# Estimates from a network trained on simulations for real and hypothetical materials (not first-principles results)

ML-DFT-r2SCAN gives Zr$_3$N$_2$P [#194] a bulk resistivity times mean free path along the axis where the product is largest of 19 ×10⁻¹⁶ Ω m².

ML-r²SCAN+rVV10 gives Ba$_2$Ag$_4$GeBi$_3$ [#123] a bulk resistivity times mean free path along the axis where the product is largest of 78 ×10⁻¹⁶ Ω m².

ML-DFT-r2SCAN gives Pd$_6$ScGe$_6$ [#71] a bulk resistivity times mean free path along the axis where the product is largest of 35 ×10⁻¹⁶ Ω m².

ML-DFT-r2SCAN gives In$_2$Ge [#11] a bulk resistivity times mean free path along the axis where the product is largest of 25 ×10⁻¹⁶ Ω m².

ML-r²SCAN+rVV10 predicts that Ti$_6$As$_5$ [#12] has a bulk resistivity times mean free path along the axis where the product is largest of 35 ×10⁻¹⁶ Ω m².

ML-DFT-r2SCAN predicts that Zn$_5$Ni$_5$La$_2$ [#47] has a bulk resistivity times mean free path along the axis where the product is largest of 20 ×10⁻¹⁶ Ω m².

ML-DFT-r2SCAN gives Zn$_4$ScY [#191] a bulk resistivity times mean free path along the axis where the product is largest of 16 ×10⁻¹⁶ Ω m².

ML-DFT-r2SCAN predicts that Rh$_4$Pt$_2$Sn$_3$Ni$_{10}$Zn$_6$ [#156] has a bulk resistivity times mean free path along the axis where the product is largest of 28 ×10⁻¹⁶ Ω m².

ML-DFT-r2SCAN predicts that ZnAgSr [#12] has a bulk resistivity times mean free path along the axis where the product is largest of 24 ×10⁻¹⁶ Ω m².

ML-DFT-r2SCAN predicts that GaAu$_5$Mg$_4$ [#123] has a bulk resistivity times mean free path along the axis where the product is largest of 13 ×10⁻¹⁶ Ω m².

ML-r²SCAN+rVV10 predicts that Eu$_2$Ba$_3$P$_3$ [#63] has a bulk resistivity times mean free path along the axis where the product is largest of 606 ×10⁻¹⁶ Ω m².

ML-DFT-r2SCAN gives AuNiBa$_6$C$_8$ [#12] a bulk resistivity times mean free path along the axis where the product is largest of 85 ×10⁻¹⁶ Ω m².

ML-DFT-r2SCAN gives Au$_6$Cu$_5$Zn$_{22}$Pr$_4$Sr$_2$ [#31] a bulk resistivity times mean free path along the axis where the product is largest of 49 ×10⁻¹⁶ Ω m².

ML-DFT-r2SCAN gives Zn$_5$Au$_4$Ti [#123] a bulk resistivity times mean free path along the axis where the product is largest of 21 ×10⁻¹⁶ Ω m².

ML-DFT-r2SCAN predicts that SnTaTiC [#187] has a bulk resistivity times mean free path along the axis where the product is largest of 33 ×10⁻¹⁶ Ω m².

ML-DFT-r2SCAN predicts that Bi$_4$VNbMn$_{10}$ [#115] has a bulk resistivity times mean free path along the axis where the product is largest of 38 ×10⁻¹⁶ Ω m².

ML-DFT-r2SCAN predicts that Mo8CoCu3 [P4/mmm] has a bulk resistivity times mean free path along the axis where the product is largest of 29 ×10⁻¹⁶ Ω m².

ML-DFT-r2SCAN gives Pd$_2$CuGa$_4$Al$_2$ [#164] a bulk resistivity times mean free path along the axis where the product is largest of 16 ×10⁻¹⁶ Ω m².

ML-DFT-r2SCAN predicts that CoCu2Ni7As2 [Cmcm] has a bulk resistivity times mean free path along the axis where the product is largest of 25 ×10⁻¹⁶ Ω m².

ML-DFT-r2SCAN gives Pd$_2$YCu [#123] a bulk resistivity times mean free path along the axis where the product is largest of 27 ×10⁻¹⁶ Ω m².

ML-DFT-r2SCAN predicts that Pd$_3$Ti$_2$Sb [#12] has a bulk resistivity times mean free path along the axis where the product is largest of 40 ×10⁻¹⁶ Ω m².

ML-DFT-r2SCAN predicts that Ni$_9$Hf$_2$Ca [#123] has a bulk resistivity times mean free path along the axis where the product is largest of 27 ×10⁻¹⁶ Ω m².

ML-DFT-r2SCAN predicts that Mn$_2$VTi$_3$ [#123] has a bulk resistivity times mean free path along the axis where the product is largest of 23 ×10⁻¹⁶ Ω m².

ML-DFT-r2SCAN gives Ir$_8$Zr$_3$Si$_6$ [#187] a bulk resistivity times mean free path along the axis where the product is largest of 42 ×10⁻¹⁶ Ω m².